# Machine-learning estimates for real and hypothetical materials

Q: What does ML-r2SCAN give for Hf2Co3Ga [P63/mmc]?
A: The plasma frequency is 2.36 eV.

Q: What does ML-r2SCAN give for ZrZn₄Cu₃Pd₉ [#71]?
A: The plasma frequency is 4.07 eV.

Task: estimate the ML-r2SCAN result for Y8HfTiZn6Sn6 [Cc].
Answer: plasma frequency 1.65 eV

Q: What does ML-r2SCAN give for Mg₄ScZn₂In₃ [#1]?
A: The plasma frequency is 4.68 eV.

Q: What does ML-r2SCAN give for HfNb2Zn [P4/mmm]?
A: The plasma frequency is 4.82 eV.

Task: estimate the ML-r2SCAN result for LaRu₄Bi₃ [#123].
Answer: plasma frequency 3.33 eV

Task: estimate the ML-r2SCAN result for Ti8InV2 [Immm].
Answer: plasma frequency 1.74 eV

Task: estimate the ML-r2SCAN result for Ba₃AlIn₃NiPd₃ [#47].
Answer: plasma frequency 3.24 eV

Task: estimate the ML-r2SCAN result for HfMg [#123].
Answer: plasma frequency 4.16 eV

Task: estimate the ML-r2SCAN result for Sc₇In [#225].
Answer: plasma frequency 2.15 eV

Task: estimate the ML-r2SCAN result for HfNb2Mg [P4/mmm].
Answer: plasma frequency 4.60 eV

Q: What does ML-r2SCAN give for Ni₂₁Sn₄Pt₄W₄ [#38]?
A: The plasma frequency is 2.25 eV.

Task: estimate the ML-r2SCAN result for Ba₃Ta₃Al₁₇Co₄W₁₂ [#36].
Answer: plasma frequency 1.78 eV

Task: estimate the ML-r2SCAN result for ZrNi₄P₂ [#136].
Answer: plasma frequency 3.07 eV

Task: estimate the ML-r2SCAN result for Mg₄Pt₃Au₅ [#12].
Answer: plasma frequency 5.42 eV

Q: What does ML-r2SCAN give for TiNb [#11]?
A: The plasma frequency is 3.58 eV.

Task: estimate the ML-r2SCAN result for Sc2Co2Al [Immm].
Answer: plasma frequency 3.21 eV

Q: What does ML-r2SCAN give for VFe₂Pt₆ [#69]?
A: The plasma frequency is 4.92 eV.

Q: What does ML-r2SCAN give for Ca2PdZn4Si3 [P-4m2]?
A: The plasma frequency is 4.31 eV.

Q: What does ML-r2SCAN give for Ca2IrO4 [I41/acd]?
A: The plasma frequency is 1.83 eV.

Task: estimate the ML-r2SCAN+U result for Np₂ClF₄ [#166].
Answer: plasma frequency 0.84 eV

Task: estimate the ML-r2SCAN result for Al₅Fe₁₅Ni [#47].
Answer: plasma frequency 4.32 eV

Q: What does ML-r2SCAN give for TbSc₇Al₄Cu₄ [#156]?
A: The plasma frequency is 2.01 eV.

Task: estimate the ML-r2SCAN result for Nb₃Fe₂₁Co₇C [#225].
Answer: plasma frequency 2.70 eV